Estimates, from a fitted model

Columns: ML-estimated thermal conductivity [W/mK]; ML-estimated melting point [K]; ML-estimated formation energy [eV/at.]; ML-estimated incompressibility [GPa]; ML-estimated volume per atom [Å³ per atom]
I4/mmm BaCa2N2 = 2.23 1505 -0.9 61 20.7
Lu₂Gd₂Y₂Si₆O₂₁ (C2/m, No. 12) = 3.70 2106 -3.6 156 12.91
Ga₂AsRh = 8.0 1158 -0.50 114 16.59
RbAlSe2 = 1.19 1130 -1.4 19.1 30.7
NaNb3Se4O16 = 1.49 1047 -1.8 42.0 14.50
Na5TmZn4Se6S2 = 0.98 1274 -1.2 38.2 23.1
Ag₂GeO₃ (silver metagermanate) = 1.15 1026 -1.0 79 14.25
CsIn₃Tl₃Te₉Ag₅ = 0.267 901 -0.35 22.3 31.5
CrAg3O3 = 1.31 1252 -1.1 94 13.62
Bi₃Fe₅O₁₂ (bismuth iron garnet) = 3.46 1419 -1.5 87 13.55
Eu₀.₇₉Sr₀.₂₁O = 2.19 2245 -3.2 102 17.06
TlLiSe₂ = 1.42 829 -0.66 31.8 26.1
P4/nmm NdSbSe2O = 1.52 1328 -1.7 62 23.0
Nb4Si0.75Ge0.25Te4 = 1.03 1547 -0.56 58 24.6
PtLa₂Na₂O₆ = 1.70 1678 -2.5 96 13.98
SeCl2 = 1.40 349 -0.34 9.8 28.8
CuCrTe₂ = 1.37 1161 -0.31 52 23.1
Fe₂In₄Zn₅Ce₁₃ = 0.89 1035 -0.37 51 26.7
GdSTe = 2.87 1626 -1.7 62 25.9
SnBePAs (I4̄2d, No. 122) = 11.3 1294 -0.24 74 20.7
TaLiSe₂O₇ = 1.78 1098 -1.8 40.8 13.41
Cd₂Sr₂LiSb₃ = 1.38 1211 -0.74 38.2 28.9
RbSbO₃ = 3.89 1679 -1.8 68 16.20
Ti₃Li₃Sb₄ = 2.05 1294 -0.67 58 19.42
Ce₂La₃Cl₃O₇ = 3.68 1846 -3.6 93 17.28
FeTiNa₂P₃S₁₂ = 1.26 876 -0.78 23.3 22.9
CaAg₂O₂ = 2.07 1461 -1.4 90 15.08
Li₉Te₅Tl = 1.55 1148 -1.1 25.8 23.7
GeNbNi = 10.5 1785 -0.52 185 14.18
Sn0.2Te0.8S = 1.10 704 -0.13 24.2 26.8
Ti₂NdCsSe₆ = 0.51 1366 -1.5 29.9 27.7
In₂BaGeS₆ = 0.82 1267 -1.1 38.2 24.9